Values estimated by a neural network:

With ML-DFT (r2SCAN), we obtain for MgAg2SiTe4 in P4/nbm a bulk modulus B0 of 41 GPa. Calculations on CaVTeO6 in P312 (at 300 K) with ML-DFT (r2SCAN) yield a lattice contribution to thermal conductivity in the isotopically pure limit of 5 W/(m K).